compound  symmetry  system  functional  remark  result
(11$\bar{2}$3) Sr$_2$BiF$_7$ surface  R$\bar{3}$m  -  ML-r2SCAN+rVV10  -  surface energy 0.55 J m⁻²
cubic iron (110) on top of orthorhombic lanthanum yttrium oxide (110)  -  -  ML-r2SCAN+rVV10 with HSE06 band edges  this method failed a lab check  n-type barrier height 2.69 eV
amorphous ZrO$_2$-TiO$_2$-HfO$_2$-Ta$_2$O$_5$ (28.7 mol% TiO$_2$, 21.3 mol% HfO$_2$ and 6.4 mol% Ta$_2$O$_5$, balance ZrO$_2$)  -  -  ML-r2SCAN+rVV10  a learned potential made the glass  formation energy -3.50 eV atom⁻¹
BaV4O11  P6322  -  ML-r2SCAN meta-GGA  -  average electron effective mass 3.9 m0
amorphous Ni53Si47 oxynitride with 25% N  -  -  ML-r2SCAN+rVV10  a learned potential made the glass  material density 3.70 g/cm³
Tl2CuTaTe4  Fddd  temperature: 300  ML-r2SCAN+rVV10  -  direction-averaged phonon thermal conductivity of the isotopically pure crystal at 300 K from the Boltzmann transport equation with r2SCAN 0.33 W/(m K)
Mg6TiO8  Fm-3m  -  ML-PBE0  without LO-TO splitting  highest phonon wavenumber at q = 0 (without LO–TO splitting) 658 cm-1
MoAl$_2$O$_6$  C2  -  ML-r2SCAN+U  -  average electron effective mass 5.1 m0
calcite-type barium carbonate  -  -  ML-HSE06 hybrid DFT  without LO-TO splitting  highest phonon wavenumber at q = 0 (without LO–TO splitting) 1475 cm-1
W$_3$Pd–zirconia interface  -  -  ML-r2SCAN meta-GGA  a learned potential made the glass; this method failed a lab check  effective gate work function φ$_m$,eff 4.16 eV
orthorhombic dimolybdenum carbide (101) on top of cubic boron arsenide (110)  -  -  ML-r2SCAN+rVV10 with HSE06 band edges  this method failed a lab check  n-type barrier height 1.37 eV
aluminum nitride/In$_{0.125}$Al$_{0.5}$Ga$_{0.375}$N grown on Al$_{0.1875}$Ga$_{0.8125}$N(0001)  -  -  ML-HSE06+SOC  this method failed a lab check  VBO (AlN − In$_{0.125}$Al$_{0.5}$Ga$_{0.375}$N) -0.40 eV
MoSrF$_7$  P2$_1$  -  ML-r2SCAN+U  -  predicted E$_{gap}$ 1.64 eV
Ba2LaBO5  P21/c  (100) surface  ML-r2SCAN meta-GGA  -  ionisation energy 4.64 eV
Zr$_3$Sn–silica interface  -  -  ML-r2SCAN meta-GGA  a learned potential made the glass; this method failed a lab check  effective gate work function φ$_m$,eff 3.95 eV
In$_6$Re$_2$BPOs  P6$_3$/mmc  -  ML-GGA-PBEsol  -  predicted E$_{gap}$ 0.00 eV
NaNb0.25Sb0.75O3/La0.5Y0.5ScO3 on Ba0.5Pb0.5Hf0.25Sn0.75O3(001)  -  -  an ML model of a dielectric-dependent hybrid+SOC  this method failed a lab check  VBO (NaNb$_{0.25}$Sb$_{0.75}$O$_3$ − La$_{0.5}$Y$_{0.5}$ScO$_3$) -0.24 eV
LaAl$_x$Sc$_{1-x}$O$_3$ (x = 0.75)/LaAl$_x$Ga$_{1-x}$O$_3$ (x = 0.5) grown on GdScO$_3$(001)  -  -  an ML model of a dielectric-dependent hybrid+SOC  this method failed a lab check  CBO (LaAl$_{0.5}$Ga$_{0.5}$O$_3$ − LaAl$_{0.75}$Sc$_{0.25}$O$_3$) -0.39 eV
Ni$_4$TiAs$_2$  P4$_2$/mnm  As–Ti antisite pair, charge: 0  ML-r2SCAN+rVV10  -  ΔE for site exchange of a nearby atom pair 2.35 eV
cubic titanium carbide (100) covered by orthorhombic calcium sulfate (100)  -  -  ML-r2SCAN+rVV10  this method failed a lab check  ideal work of separation (W$_{sep}$) 0.50 J m⁻²
gallium arsenide/In$_{0.8125}$Ga$_{0.1875}$As$_{0.625}$P$_{0.375}$ grown on InP(110)  -  -  ML-HSE06+SOC  this method failed a lab check  VBO (GaAs − In$_{0.8125}$Ga$_{0.1875}$As$_{0.625}$P$_{0.375}$) 0.22 eV
Pd2Ge on AlGaN2(0001)  -  -  ML-r2SCAN with HSE06 band edges  this method failed a lab check  n-type barrier height 1.92 eV
Mn$_2$Co$_2$Li  I4/mmm  -  ML-r2SCAN meta-GGA  -  electrical resistivity at 300 K 25.8 uOhm cm
Ba$_3$SbP  P2$_1$/c  -  ML-r2SCAN+rVV10  -  enthalpy of formation -1.25 eV atom⁻¹